Surrogate-model predictions

{"formula": "4H-SiC", "sg": "P63mc", "case": "substitutional Nb on the C site in the first coordination shell of one Sn atom in place of a host Si atom", "xc": "estimated HSE06", "pair binding energy (Nb_C(+2) + Sn_Si(0) → Nb_C–Sn_Si(+2)) [eV]": 0.24}
{"formula": "theta-Al2O3", "sg": "C2/m", "case": "first-neighbour pair formed by Hf on the Al sublattice and substitutional Cl on the O site", "xc": "ML-HSE06", "remark": "shallow levels aren't counted", "location of ε(+1/0) above the valence band edge [eV]": 4.83}
{"formula": "monoclinic HfO2", "case": "Na at an interstitial site and one Ba atom in place of a host Hf atom on neighbouring sites", "xc": "ML-predicted HSE06", "remark": "shallow levels aren't counted", "+1/-1 thermodynamic level (from VBM) [eV]": 1.39}
{"formula": "monoclinic ZrO2", "sg": "P21/c", "case": "Y_Zr substitutional defect with Li at an interstitial site as its nearest neighbour", "xc": "estimated HSE06", "pair binding energy (Y_Zr(0) + Li_i(+1) → Y_Zr–Li_i(+1)) [eV]": 0.16}